Surrogate-model predictions

ML-HSE run on orthorhombic hafnium oxide (HfO2) (Pca21), tin-hydrogen pair (Sn(Hf)–H(i)) finished: binding energy (positive if they attract) (Sn_Hf(0) + H_i(+1) → Sn_Hf–H_i(+1)) = 0.15 eV
estimated HSE run on wurtzite gallium nitride, fluorine-copper pair (F(N)–Cu(i)) (remark: shallow levels aren't counted) finished: transition level above valence band (+1/-1) = 3.17 eV
ML-estimated r²SCAN run on zinc-blende cadmium telluride, cadmium-vacancy-assisted migration of cadmium-site strontium, q=-2 finished: migration barrier = 1.66 eV
ML-estimated HSE run on 4H-silicon carbide (P63mc), titanium-beryllium pair (Ti(Si)–Be(i)) (remark: shallow levels aren't counted) finished: transition level above valence band (+2/+1) = 1.86 eV
ML-estimated HSE run on monoclinic ZrO2 (P21/c), Mo on Zr's site next to Si on Zr's site (remark: shallow levels aren't counted) finished: transition level above valence band (+2/+1) = 3.01 eV
ML-predicted HSE run on 2H-molybdenum disulfide, zirconium-iron pair (Zr(Mo)–Fe(i)) finished: binding energy (positive if they attract) (Zr_Mo(-2) + Fe_i(+2) → Zr_Mo–Fe_i(0)) = 1.83 eV
ML-predicted HSE run on zircon-type hafnium silicate, arsenic-sodium pair (AsHf–NaHf) finished: binding energy (positive if they attract) (between neutral defects) = 4 eV
estimated HSE run on sinoite (disilicon dinitride oxide), fluorine-selenium pair (FN–SeN) finished: binding energy (positive if they attract) (F_N(-2) + Se_N(-1) → F_N–Se_N(-3)) = -0.13 eV
ML-predicted HSE run on c-silicon, carbon-cobalt pair (C(i)–Co(i)) (remark: shallow levels aren't counted) finished: transition level below conduction band (0/-1) = 0.27 eV
ML-HSE run on beta-silicon nitride, arsenic-magnesium pair (AsSi–MgSi) finished: binding energy (positive if they attract) (Fermi level at mid-gap) = 1.39 eV
surrogate HSE run on alpha-alumina (R-3c), beryllium-vacancy pair (BeAl–VAl) finished: binding energy (positive if they attract) (Be_Al(-1) + v_Al(-3) → Be_Al–v_Al(-4)) = -1.15 eV
ML-estimated HSE run on α-calcium fluoride, complex formed by substitutional niobium on the calcium site and the vanadium interstitial finished: binding energy (positive if they attract) (Nb_Ca(-1) + vanadium_i(0) → Nb_Ca–vanadium_i(-1)) = 1.76 eV
ML-predicted HSE run on zinc-blende SiGe, oxygen-oxygen pair (O(Ge)–O(i)), chemically ordered alloy finished: binding energy (positive if they attract) (O_Ge(+1) + O_i(0) → O_Ge–O_i(+1)) = 1.1 eV
ML-HSE run on 2H-WSe2 (P63/mmc), Si on W's site next to Ta on W's site (remark: shallow levels aren't counted) finished: transition level above valence band (-2/-3) = 1.24 eV
ML-HSE run on α-quartz silica (P3221), beryllium-carbon pair (Be(Si)–C(i)) (remark: shallow levels aren't counted) finished: transition level below conduction band (-2/-4) = 0.6 eV
surrogate HSE run on monoclinic HZO (HfZrO4) (Pc), potassium-vacancy pair (KHf–VO), chemically ordered alloy (remark: shallow levels aren't counted) finished: transition level above valence band (+2/+1) = 0.71 eV